Values estimated by a neural network for materials that may not exist:

1. Cu(001)/BeO(11$\bar{2}$0) interface: ML-r2SCAN+rVV10 with HSE06 band edges electron barrier 5.0 eV
2. Al$_{3}$Ga$_{4}$Ni$_{6}$Te$_{5}$ (P$\bar{4}$2m, No. 111): ML-r2SCAN resistivity at 300 K 29 μΩ cm
3. Ag$_{2}$Ge$_{5}$B$_{4}$S$_{6}$ (C2/c, No. 15): ML-r2SCAN predicted band gap 0.7 eV
4. Mo(100) on Sr$_{2}$GeSe$_{4}$(010): ML-r2SCAN+rVV10 with HSE06 band edges (remark: this method failed a lab check) electron barrier 0.5 eV
5. amorphous Ge11Se57Te32: ML-r2SCAN+rVV10 (remark: a learned potential made the glass) formation energy 0.0 eV/atom
6. Cmcm YGe(001) on R-3c LaAlO3(01-12): ML-r2SCAN+rVV10 (remark: this method failed a lab check) work of separation 1.6 J/m²
7. amorphous Sb62S38: an ML model of a learned potential density 5.0 g/cm³
8. amorphous Co49B18Zr16Fe17: ML-r2SCAN (remark: a learned potential made the glass) formation energy -0.1 eV/atom